Approximate values: calculated results with some random noise added.

Density functional theory with approximate r²SCAN+rVV10 with HSE06 band edges puts the barrier height for holes going from BiOI to WSe2 for monolayer WSe2 stacked on monolayer BiOI (remark: this method failed a lab check: barrier for holes) at about -1.35 eV.
What does approximate r²SCAN+rVV10 with HSE06 band edges give for the barrier height for holes going from HfSe2 to Mo0.5W0.5Se2 of Mo0.5W0.5Se2 on HfSe2 (remark: this method failed a lab check: barrier for holes)? about -0.73 eV.
In approximate r²SCAN+rVV10 with HSE06 band edges, the barrier height for holes going from phosphorene to ZrNBr associated with ZrNBr on phosphorene (remark: this method failed a lab check: barrier for holes) is about 1.83 eV.
Density functional theory with approximate r²SCAN+rVV10 with HSE06 band edges puts the barrier height for holes going from ZrSe2 to MoTeS for MoTeS on ZrSe2 (remark: this method failed a lab check: barrier for holes) at about 0.06 eV.
The table lists the approximate r²SCAN+rVV10 with HSE06 band edges barrier height for holes going from HfNI to MgAl2Se4 for monolayer MgAl2Se4 stacked on monolayer HfNI (remark: this method failed a lab check: barrier for holes) as 0.37 eV.
Within approximate r²SCAN+rVV10 with HSE06 band edges, the barrier height for holes going from GeSe to HfSeS for monolayer HfSeS stacked on monolayer GeSe (remark: this method failed a lab check: barrier for holes) comes to about 0.98 eV.
For monolayer ScOBr stacked on monolayer MgBr2 (remark: this method failed a lab check: barrier for holes), approximate r²SCAN+rVV10 with HSE06 band edges gives the barrier height for holes going from MgBr2 to ScOBr as -0.1 eV.
We consider ZrSSe on In2Se3-up (remark: this method failed a lab check: barrier for holes), for which the approximate r²SCAN+rVV10 with HSE06 band edges barrier height for holes going from In2Se3-up to ZrSSe is about -0.03 eV.
